Surrogate-model predictions.

Calculations on B₂Cr₃O₁₂ (#2) with ML-r2SCAN+U shifted to the HSE06 gap yield a birefringence value (Δn) at λ = 589 nm of 0.10.

With ML-r2SCAN shifted to the HSE06 gap+SOC, we obtain for AlSH (#29) a birefringence value (Δn) at λ = 589 nm of 0.05.

With ML-r2SCAN+U shifted to the HSE06 gap, we obtain for Ba₃Fe₉Ni₃P₂O₂₅ (#1) a birefringence value (Δn) at λ = 589 nm of 0.19.

Calculations on CoH12C5Br3N2O2 (P-1) with ML-r2SCAN+rVV10 shifted to the HSE06 gap yield a birefringence value (Δn) at λ = 589 nm of 0.18.